Surrogate-model predictions

{"compound": "orthorhombic YGe (010)/orthorhombic KAs (010)", "method": "ML-predicted r2SCAN+rVV10", "remark": "this method failed a lab check: work of separation", "work of interfacial separation [J/m²]": 0.33}
{"compound": "tetragonal diplatinum silicide (101)/cubic lithium telluride (111)", "method": "ML-predicted r2SCAN+rVV10", "remark": "this method failed a lab check: work of separation", "work of interfacial separation [J/m²]": 0.99}
{"compound": "Fd-3m LaPt2(111) on Pm-3n V3Si(111)", "method": "ML-predicted r2SCAN+rVV10", "work of interfacial separation [J/m²]": 3.08}
{"compound": "Fm-3m NiSi2(110) on Pm-3m SrMg(110)", "method": "ML-predicted r2SCAN+rVV10", "work of interfacial separation [J/m²]": 1.91}
{"compound": "Pnma CaTiO3(010) on P63mc MgTe(11-20)", "method": "ML-predicted r2SCAN+rVV10", "work of interfacial separation [J/m²]": 0.92}
{"compound": "orthorhombic ZrPtGe (101)/orthorhombic Ru2Si (001)", "method": "ML-predicted r2SCAN+rVV10", "work of interfacial separation [J/m²]": 3.95}
{"compound": "Pa-3 SrN2O6(110) on F-43m ScNiBi(110)", "method": "ML-predicted r2SCAN+rVV10", "work of interfacial separation [J/m²]": 0.8}
{"compound": "monoclinic niobium triselenide (001)/orthorhombic BaPd (010)", "method": "ML-predicted r2SCAN+rVV10", "work of interfacial separation [J/m²]": 1.25}